Machine-learning estimates, not calculations

Task: estimate the ML-predicted HSE06 result for Se at a site normally held by O adjacent to the Ni interstitial in bixbyite Sc2O3.
Answer: binding energy for all-neutral constituents 0.51 eV

Task: estimate the surrogate HSE06 result for the +3 state of Co_int in ZrO2 (P21/c) (monoclinic).
Answer: migration barrier 3.36 eV

Task: estimate the ML-estimated r2SCAN result for As_i carrying total charge -1 in orthorhombic YF3.
Answer: migration barrier 0.67 eV

Task: estimate the estimated HSE06 result for a pair made of Cl at the O position and a vanadium interstitial in rutile tin dioxide (P42/mnm, tetragonal).
Answer: complex binding energy for n-type limit, EF = Ec (positive means attraction) 0.16 eV

Task: estimate the ML-hybrid DFT (HSE06) result for a defect pair of an interstitial vanadium atom and a substitutional Hf impurity at the Ga site in alpha-gallium(III) nitride.
Answer: binding energy (positive if they attract) (Hf_Ga(+1) + vanadium_i(0) → Hf_Ga–vanadium_i(+1)) 0.46 eV

Task: estimate the surrogate HSE06 result for a nearest-neighbor pair of O at a Zn site and an Al atom occupying a Ga site in InGaZnO4 (P2/m) (an ordered alloy).
Answer: energy gain upon Al_Ga(0) + O_Zn(+1) → Al_Ga–O_Zn(+1) 0.19 eV

Q: What does estimated HSE06 give for the Mn-on-Si substitution directly beside the P_Si substitutional defect in β-Si3N4 (remark: shallow levels aren't counted)?
A: The (0/-1) level measured from the valence band maximum is 2.65 eV.

Q: What does ML-HSE06 give for Ga migration by the vacancy mechanism in C (Fd-3m) (diamond-cubic, on C's site, paired with a vacancy of C, charge +1)?
A: The energy barrier for diffusion (excluding formation) is 9.53 eV.

Task: estimate the surrogate HSE06 result for a complex of a gallium atom occupying an oxygen site and a rhenium atom occupying a gallium site in β-Ga2O3.
Answer: energy released by the reaction Ga_O(+3) + Re_Ga(+2) → Ga_O–Re_Ga(+5) -1.35 eV

Q: What does ML-estimated HSE06 give for K at a site normally held by C immediately neighbouring an interstitial F atom in 4H-SiC?
A: The charge-conserving binding energy for K_C(0) + F_i(-1) → K_C–F_i(-1) is 1.78 eV.

Q: What does surrogate r2SCAN give for Pt on interstitial sites in charge state +4 in LaAlO3 (R-3c) (rhombohedral)?
A: The activation energy for migration is 3.46 eV.

Q: What does surrogate HSE06 give for the first-neighbour pair formed by H at an interstitial site and the Mn_i defect in zinc-blende GaP?
A: The pair binding energy at total charge 0 is 1.56 eV.

Task: estimate the ML-HSE06 result for the As vacancy next to Se at a site normally held by As in zinc-blende GaAs.
Answer: stabilization energy of the pair in Se_As(+1) + v_As(+1) → Se_As–v_As(+2) -0.04 eV

Task: estimate the surrogate HSE06 result for Ta on Zn's site next to a vacancy of Zn in wurtzite ZnO.
Answer: binding energy (positive if they attract) (Ta_Zn(+3) + v_Zn(-1) → Ta_Zn–v_Zn(+2)) 2.18 eV

Q: What does surrogate HSE06 give for Na substituting for Hf beside Mg on the Zr site in Hf0.5Zr0.5O2 in hafnia's polar orthorhombic form, with Hf and Zr in alternate (001) planes?
A: The fixed-charge binding energy for Mg_Zr(-1) + Na_Hf(-1) → Mg_Zr–Na_Hf(-2) is 0.89 eV.

Task: estimate the ML-estimated HSE06 result for Ca in place of one La atom next to a Mn atom at an interstitial site in hexagonal La2O3 (remark: shallow levels aren't counted).
Answer: transition level above valence band (+3/+2) 1.65 eV